Sn9Sb2As4 (P-3m1, #164) was studied in ML-r2SCAN+rVV10, where its bulk modulus equals 50.0 GPa.

AlTaZn2 (Fm-3m, #225) was studied in ML-r²SCAN, where its shear modulus G equals 73 GPa.

Cd3SiO5 (R3m, #160) was studied in ML-r²SCAN (remark: without LO-TO splitting), where its highest-frequency Γ mode without LO–TO splitting equals 951 1/cm.

Within ML-r²SCAN, Tl2Se3 (C2/c, #15) is found to have an electronic dielectric permittivity εel (r2SCAN meta-GGA) of 13.1.

Po3Sb2S3 (P-3m1) was studied in ML-r2SCAN+rVV10, where its formation energy equals -0.13 eV atom⁻¹.

Within ML-r2SCAN+U, with HSE06's ε∞, VCaO2 (C2/m, #12) is found to have a static dielectric constant κ of 10.3.

Within ML-HSE06 + spin-orbit coupling, Zn0.375Cd0.625S0.0625Se0.9375/InAlAs (In content 37.5%) (substrate: GaAs(001)) (remark: this method failed a lab check) is found to have a conduction-band edge of the second layer above that of the first layer of 0.76 eV.

Within ML-r2SCAN+rVV10, cubic Fe(100) on top of orthorhombic Sb2Se3(100) (remark: this method failed a lab check) is found to have a W_sep of 2.04 J m-2.

Ag2BaSiSe4 (Pccn, #56) was studied in ML-r²SCAN, where its shear modulus G equals 15.7 GPa.

Cd(0001)/SrVO3(110) was studied in ML-r2SCAN+rVV10 (remark: this method failed a lab check), where its W_sep equals 0.58 J m-2.

Co5Ga4AlMn2Ge4 (P-3m1, #164) was studied in ML-r²SCAN, where its formation energy equals -0.13 eV atom⁻¹.

the (30-1) SrCS3 surface (C2, #5) was studied in ML-r²SCAN, where its IP equals 5.64 eV.